ML estimates:

ML-r2SCAN+U+rVV10 run on Y3Mn2Sb3O14 (space group #2) finished: effective mass of a hole (m*h) = 9 m0